Estimated by a model fitted to DFT

Crystal & Space group & Case & Theory & Remark & Result \\
\hline
baddeleyite-type HfO2 & - & As on O's site next to Lu on Hf's site & surrogate HSE06 & - & binding energy (positive if they attract) (As_O(+1) + Lu_Hf(-1) → As_O–Lu_Hf(0)) 0.48 eV \\
β-Si3N4 & P63/m & nearest-neighbour pair of the C interstitial and Hf occupying one Si site & ML-estimated HSE06 & shallow levels aren't counted & transition level above valence band (0/-1) 3.24 eV \\
crystalline InGaZnO4, with Ga and Zn ordered in rows & - & Ge on In's site next to Y on Zn's site & ML-HSE06 & - & binding energy in the neutral charge state -0.15 eV \\
ZnTe & F-43m & Br substituting Te and migrating via a Te vacancy [-1], zinc-blende & ML-estimated r2SCAN & - & energy barrier for diffusion (excluding formation) 2.04 eV \\
4H-SiC & - & single C vacancy and one In atom in place of a host Si atom on neighbouring sites & ML-HSE06 & - & energy lowering upon pairing, In_Si(-1) + v_C(-1) → In_Si–v_C(-2) 1.5 eV \\
wurtzite AlN & - & Y on the Al sublattice as a nearest neighbour of As substituting for N & ML-estimated HSE06 & shallow levels aren't counted & +1/0 charge-state transition energy above the VBM 1.59 eV \\
wurtzite ZnO & P63mc & Cu on Zn's site next to interstitial Cr & ML-HSE06 & shallow levels aren't counted & charge transition level (+3/+2) below the conduction band minimum 1.99 eV \\
ZB GaAs & - & Li on Ga's site next to Te on As's site & ML-estimated HSE06 & - & binding energy of the neutral pair 2.04 eV \\
monoclinic ZrO2 & P21/c & Ge_Zr-Te_O pair & surrogate HSE06 & shallow levels aren't counted & (+6/+4) level measured from the valence band maximum 0.54 eV \\
wurtzite BeO & - & interstitial Ge atom in the +2 charge state & estimated r2SCAN & - & activation energy for migration 1.34 eV \\
germanium & - & substitutional Te on the Ge sublattice next to a Na atom at an interstitial site & ML-HSE06 & shallow levels aren't counted & +3/+1 level relative to the VBM 0.41 eV \\
alpha-Al2O3 & - & Be on Al's site next to interstitial Fe & surrogate HSE06 & - & binding energy (positive if they attract) (Be_Al(-1) + Fe_i(+3) → Be_Al–Fe_i(+2)) 2.42 eV \\
β-Ga2O3 & - & Cu at an interstitial site as a nearest neighbour of one C atom in place of a host O atom & ML-estimated HSE06 & - & binding energy in the neutral charge state 1.61 eV \\
zinc-blende InP & - & one Al atom in place of a host In atom as a nearest neighbour of an interstitial In atom & estimated HSE06 & - & binding energy when E_F lies at the valence band's top 0.26 eV \\
GeO2 & - & S in interstitial configuration with charge +2, rutile & surrogate r2SCAN & - & energy barrier for diffusion (excluding formation) 1.37 eV \\
Hf0.5Zr0.5O2 in hafnia's polar orthorhombic form, with Hf and Zr in alternate (001) planes & - & C_Hf substitution next to Re substituting for Zr & ML-predicted HSE06 & shallow levels aren't counted & -5/-6 thermodynamic level below the CBM 0.12 eV \\
Si & Fd-3m & mobile interstitial W in charge state 0, diamond-cubic & ML-estimated r2SCAN & - & hopping barrier for long-range diffusion 1.95 eV \\
bulk 2H-WS2 & - & Ca on W's site next to Cl on S's site & ML-predicted HSE06 & shallow levels aren't counted & ε(0/-1) − E_V 0.23 eV \\
diamond & - & substitutional N on the C site as a nearest neighbour of the O-on-C substitution & surrogate HSE06 & shallow levels aren't counted & 0/-1 level, VBM-referenced 3.42 eV \\
ZnS & - & interstitial Se [0], zinc-blende & ML-HSE06 & - & energy barrier for diffusion (excluding formation) 0.8 eV \\
bixbyite In2O3 & Ia-3 & Be on In's site next to W on In's site & ML-predicted HSE06 & - & binding energy (positive if they attract) (Fermi level at the host's own trapped hole's level) -0.32 eV \\
Y2O3 & Ia-3 & chlorine hopping via vacancies, bixbyite, on O's site, paired with a vacancy of O, charge +3 & estimated HSE06 & - & migration barrier 1.67 eV \\
α-quartz SiO2 & - & 1NN complex of the V_O defect with an interstitial F atom & ML-HSE06 & - & binding energy of the neutral pair 3.03 eV \\
zinc-blende BAs & - & single Ga atom replacing B immediately neighbouring an interstitial Cu atom & ML-estimated HSE06 & - & complex binding energy for total charge -1 0.17 eV \\
CaF2 & Fm-3m & Sn_int with charge 0, fluorite-type & estimated r2SCAN & - & long-range migration barrier 0.82 eV \\
CdTe & F-43m & F(Te) diffusing via V(Te) in charge state -1, zinc-blende & surrogate r2SCAN & - & diffusion barrier 1.71 eV \\
Cu2O & Pn-3m & interstitial Ti diffusion, cuprite, charge +4 & ML-estimated r2SCAN & - & long-range migration barrier 0.85 eV \\
wurtzite GaN & - & As substituting for N immediately neighbouring one Ta atom in place of a host Ga atom & surrogate HSE06 & - & neutral complex dissociation energy 0.45 eV \\
tetragonal SnO & - & first-neighbour pair formed by substitutional Sr on the Sn site and the O_Sn substitutional defect & ML-HSE06 & - & neutral binding energy 0.67 eV \\
Ag & - & Cr substituting Ag and migrating via a Ag vacancy, fcc & ML-r2SCAN & - & energy barrier for diffusion (excluding formation) 0.58 eV \\
CuAu-I ordered InGaAs2 & - & Cu_Ga-V_As pair, an ordered alloy & ML-estimated HSE06 & shallow levels aren't counted & transition level for +1/-1 relative to the VBM 0.14 eV \\
rhombohedral LaAlO3 & R-3c & Cu on the La site next to Sn on the Al site & surrogate HSE06 & - & energy lowering upon pairing, Cu_La(-2) + Sn_Al(0) → Cu_La–Sn_Al(-2) 0.52 eV \\